Calculated results with some random noise added

compound  system  functional  remark  thermodynamic charge transition level (0/-2) from the valence band [eV]
monoclinic HfO2  Al on Hf's site next to Y on Hf's site  approximate HSE06  the host may rearrange around Al_Hf–Y_Hf(0)  1.26